The following values are all machine-learning estimates of the named functional's results, rather than calculations or measurements. Some random noise has been added.

Checked the ML-estimated HSE06 interstitial detachment energy (cost of moving the added interstitial far from the cluster, all species neutral) for the Nb interstitial bound to a cluster of four P substituted next to a vacancy in silicon and got about 1.76 eV.
The short answer is that the ML-estimated r2SCAN+rVV10 impurity-modified work of separation for the interface between Au(001) and IrSi(011) (MnP structure) containing S at a dose of 1.0e15 cm^-2 (remark: this method has passed no lab check, and failed one on pairs that react) is 0.93 J/m2.
This section concerns C on a host lattice site at the interface of Pt on SiGe(110) (remark: an idealized interface), whose segregation energy (best interface site versus semiconductor bulk, negative values favour pile-up) in ML-estimated r2SCAN is -0.3 eV.
Turning to an interstitial Fe atom at the LaZn4/Si(001) interface (remark: an idealized interface), the ML-estimated r2SCAN minimum segregation energy (interface minus semiconductor interior, at the most favourable site) amounts to -1.9 eV.
